1. ZnTa2W intermetallic (space group Fm-3m): ML-r2SCAN T_vis of a 10 nm film 19 %
2. MgZr2Mn2Ru intermetallic (space group P3m1): ML-r2SCAN T_vis of a 10 nm film 20 %
3. Mg4Pd3Al intermetallic (space group P4/mmm): ML-r2SCAN T_vis of a 10 nm film 30 %
4. barium rhodium germanide Ba2RhGe (space group R3m): ML-r2SCAN T_vis of a 10 nm film 45 %
5. nickel gallium nitride Ni3GaN (space group Pm-3m): ML-r2SCAN T_vis of a 10 nm film 37 %
6. calcium nickel osmium silicide CaNiOsSi2 (space group I-4m2): ML-r2SCAN T_vis of a 10 nm film 33 %
7. Ca3Nb4Bi18Mo5Au3 (space group P321): ML-r2SCAN T_vis of a 10 nm film 18 %
8. lanthanum palladium oxide LaPd3O4 (space group Pm-3n): ML-r2SCAN T_vis of a 10 nm film 48 %
9. Mg4Sc5Ga2AsPt2 (space group P-3m1): ML-r2SCAN T_vis of a 10 nm film 27 %
10. titanium silver silicide TiAg2Si2 (space group I4/mmm): ML-r2SCAN T_vis of a 10 nm film 23 %
11. molybdenum manganese iridium germanide MoMnIrGe (space group F-43m): ML-r2SCAN T_vis of a 10 nm film 15 %
12. Sc4BiSb3 (space group I4/mmm): ML-r2SCAN+rVV10 T_vis of a 10 nm film 28 %
13. GdCuSb2 (space group P4/nmm): ML-r2SCAN T_vis of a 10 nm film 27 %
14. Hf3C2Pb (space group P-3m1): ML-r2SCAN T_vis of a 10 nm film 30 %
15. YTi4Pt5 intermetallic (space group P4/mmm): ML-r2SCAN T_vis of a 10 nm film 27 %
16. Ta3Zn intermetallic (space group Immm): ML-r2SCAN T_vis of a 10 nm film 20 %